Ti8V15O52(PO4) [R3], (02-21) slab; ML-r2SCAN meta-GGA; ionization potential 8.0 eV